Rough figures, taken from calculations and perturbed at random

{"formula": "monoclinic HfO2", "sg": "P21/c", "case": "interstitial N next to interstitial N", "xc": "approximate HSE", "remark": "N_i–N_i(+6) may not be converged", "(6+/4+) defect level above the top of the valence band [eV]": 0.47}
{"formula": "wurtzite zinc oxide", "sg": "P63mc, no. 186", "case": "S_O-v_Zn associate", "xc": "approximate HSE", "remark": "S_O–v_Zn can rearrange into a lower defect", "(+/0) defect level above the top of the valence band [eV]": 1.36}
{"formula": "β-Ga2O3", "sg": "C2/m", "case": "C on O's site next to Li on Ga's site", "xc": "approximate HSE", "remark": "C_O–Li_Ga(-1) has rearranged away from the named sites", "(2+/-) defect level above the top of the valence band [eV]": 4.11}
{"formula": "monoclinic ZrO2", "sg": "P21/c", "case": "C on O's site next to Y on Zr's site", "xc": "approximate HSE", "(0/-) defect level above the top of the valence band [eV]": 3.6}